Formula; Space group; Functional; E_form [eV/atom]
LaBiSbO6; Cmc21; ML-r2SCAN+rVV10; -2.10